Estimates, from a fitted model

# ML-estimated C_11 [GPa]; ML-estimated formation enthalpy [eV/at.]; ML-estimated melting point [kelvin]
La0.2Al2.792O4 (Fd-3m) 390 -3.45 2100
tetragonal Ba$_{3}$Ge$_{16}$Pd$_{4}$ (I4/mmm) 110 -0.44 1100
GdMn5 130 -0.12 1400
La0.7Pr0.3Br3 54 -2.33 1000
Y3ClN2O9 120 -2.20 1300
Ho$_{5}$Fe$_{2}$Ag 80 -0.14 1100
BaCuO2 130 -1.87 1600
As$_{9}$Ba$_{2}$Mg$_{3}$ 76 -0.66 1200